Estimates from a network trained on simulations for known or invented materials.

When a crystalline NbTa electrode on HfSiO4 is calculated with ML-r²SCAN (remark: a learned potential made the glass), the unrelaxed work of separation is 2.4 J/m². When a crystalline Zn3Nb electrode on ZrO2 is calculated with ML-r²SCAN (remark: a learned potential made the glass), the unrelaxed work of separation is 2.2 J/m². When an Al3Ti electrode on Al2O3, interfacial oxygen 7 nm⁻² is calculated with ML-r²SCAN (remark: a learned potential made the glass), the unrelaxed work of separation is 2.4 J/m². We ran ML-r²SCAN on Cd on amorphous HfSiO4 (remark: a learned potential made the glass) and found that its unrelaxed work of separation is 0.3 J/m². We ran ML-r²SCAN on a crystalline Al3Ru electrode on ZrO2 (remark: a learned potential made the glass) and found that its unrelaxed work of separation is 2.4 J/m². We ran ML-r²SCAN on a PdTi electrode on HfO2 (remark: a learned potential made the glass) and found that its unrelaxed work of separation is 3.1 J/m². When an AuLa electrode on HfO2 is calculated with ML-r²SCAN (remark: a learned potential made the glass), the unrelaxed work of separation is 2.7 J/m². We ran ML-r²SCAN on AlCd on amorphous ZrO2 (remark: a learned potential made the glass) and found that its unrelaxed work of separation is 1.6 J/m². We ran ML-r²SCAN on CdPt on amorphous HfSiO4 with 7 O/nm² between them (remark: a learned potential made the glass) and found that its unrelaxed work of separation is 2.1 J/m². We ran ML-r²SCAN on a crystalline WZrN2 electrode on HfO2, interfacial oxygen 4.5 nm⁻² (remark: a learned potential made the glass) and found that its unrelaxed work of separation is 4.6 J/m². When W3Hf on amorphous HfSiO4 is calculated with ML-r²SCAN (remark: a learned potential made the glass), the unrelaxed work of separation is 2.3 J/m². When a Be3Ti electrode on HfO2, interfacial oxygen 2 nm⁻² is calculated with ML-r²SCAN (remark: a learned potential made the glass), the unrelaxed work of separation is 3.6 J/m². We ran ML-r²SCAN on Cu3Ca on amorphous SiO2 (remark: a learned potential made the glass) and found that its unrelaxed work of separation is 1.9 J/m². We ran ML-r²SCAN on a crystalline Mo3HfN4 electrode on ZrO2, interfacial oxygen 2 nm⁻² (remark: a learned potential made the glass) and found that its unrelaxed work of separation is 3.8 J/m². When a largely disordered Hf3La electrode on ZrO2, interfacial oxygen 4.5 nm⁻² is calculated with ML-r²SCAN (remark: a learned potential made the glass), the unrelaxed work of separation is 4.2 J/m². When a crystalline HfTaC2 electrode on HfSiO4 is calculated with ML-r²SCAN (remark: a learned potential made the glass), the unrelaxed work of separation is 1.3 J/m². We ran ML-r²SCAN on a Tl3Ni electrode on SiO2 (remark: a learned potential made the glass) and found that its unrelaxed work of separation is 0.1 J/m². When VMg on amorphous HfSiO4 is calculated with ML-r²SCAN (remark: a learned potential made the glass), the unrelaxed work of separation is 1.3 J/m². We ran ML-r²SCAN on a Ru3Co electrode on ZrO2, interfacial oxygen 4.5 nm⁻² (remark: a learned potential made the glass) and found that its unrelaxed work of separation is 2.2 J/m². We ran ML-r²SCAN on Ru3Sb on amorphous SiO2 (remark: a learned potential made the glass) and found that its unrelaxed work of separation is 0.1 J/m². When a HfBa electrode on ZrO2 is calculated with ML-r²SCAN (remark: a learned potential made the glass), the unrelaxed work of separation is 2.8 J/m². When a crystalline Ta3NbN4 electrode on HfO2 is calculated with ML-r²SCAN (remark: a learned potential made the glass), the unrelaxed work of separation is 1.4 J/m². When a V3Ca electrode on SiO2 is calculated with ML-r²SCAN (remark: a learned potential made the glass), the unrelaxed work of separation is 2.4 J/m². When a HfY electrode on HfO2 is calculated with ML-r²SCAN (remark: a learned potential made the glass), the unrelaxed work of separation is 3.6 J/m².